Estimated by a model fitted to DFT

{"formula": "Co(10-10) (P63/mmc) on InN(0001)B (P63mc)", "xc": "estimated r2SCAN+rVV10", "remark": "this method failed a lab check: work of separation", "W_sep [J m⁻²]": 3.16}
{"formula": "IrSi(010) (Pnma) on Pd2Si(0001) (P-62m)", "xc": "estimated r2SCAN+rVV10", "W_sep [J m⁻²]": 3.15}
{"formula": "CuBS2(101) (I-42d) on ScAl3C3(0001) (P63/mmc)", "xc": "estimated r2SCAN+rVV10", "W_sep [J m⁻²]": 2.5}
{"formula": "ThGe(100) (Fm-3m) on PrB6(111) (Pm-3m)", "xc": "estimated r2SCAN+rVV10", "W_sep [J m⁻²]": 1.65}
{"formula": "Sr(0001) (P63/mmc) on RbCaF3(100) (Pm-3m)", "xc": "estimated r2SCAN+rVV10", "remark": "this method failed a lab check: work of separation", "W_sep [J m⁻²]": 0.34}
{"formula": "CuAlS2(101) (I-42d) on CuGaS2(101) (I-42d)", "xc": "estimated r2SCAN+rVV10", "W_sep [J m⁻²]": 1.77}
{"formula": "P-3m1 PdTe2(0001) on I41/a BaWO4(101)", "xc": "estimated r2SCAN+rVV10", "remark": "this method failed a lab check: work of separation", "W_sep [J m⁻²]": 0.3}
{"formula": "Fe2B(101) (I4/mcm) on CuPN2(110) (I-42d)", "xc": "estimated r2SCAN+rVV10", "remark": "this method failed a lab check: work of separation", "W_sep [J m⁻²]": 2.74}
{"formula": "Na(110) (Im-3m) on Pd2B(010) (Pnnm)", "xc": "estimated r2SCAN+rVV10", "W_sep [J m⁻²]": 1.74}
{"formula": "TaS2(0001) (P63/mmc) on ThP(100) (Fm-3m)", "xc": "estimated r2SCAN+rVV10", "W_sep [J m⁻²]": 1.54}
{"formula": "VSi2(0001) covered by Al3Sc(111)", "xc": "estimated r2SCAN+rVV10", "remark": "this method has passed no lab check, and failed one on pairs that react", "W_sep [J m⁻²]": 2.85}
{"formula": "CoB(001) (Pnma) on NiSi3P4(102) (I-42m)", "xc": "estimated r2SCAN+rVV10", "remark": "this method failed a lab check: work of separation", "W_sep [J m⁻²]": 3.14}